Surrogate-model predictions

Formula, Space group, System, Theory, Remark, Result
4H-carborundum, -, Ba_C–B_C complex, ML-estimated hybrid DFT (HSE06), shallow levels aren't counted, E(+/0) - E_VBM 1.35 eV
m-zirconium(IV) oxide, -, Na_i–Sr_Zr complex, ML-predicted hybrid DFT (HSE06), shallow levels aren't counted, E(+/-) - E_VBM 1.16 eV
diamond cubic elemental silicon, #227, Cu_i–V_Si complex, ML-predicted hybrid DFT (HSE06), shallow levels aren't counted, acceptor ionization energy (0/-) 0.66 eV
m-hafnium(IV) oxide, -, N_i–Hf_i complex, surrogate hybrid DFT (HSE06), shallow levels aren't counted, E(3+/+) - E_VBM 2.91 eV
rutile GeO2, P42/mnm, S on O's site next to S on O's site, surrogate hybrid DFT (HSE06), shallow levels aren't counted, E(4+/2+) - E_VBM 0.5 eV
α-aluminum(III) oxide, #167, Hf_Al–As_O complex, surrogate hybrid DFT (HSE06), shallow levels aren't counted, E(2+/+) - E_VBM 2.27 eV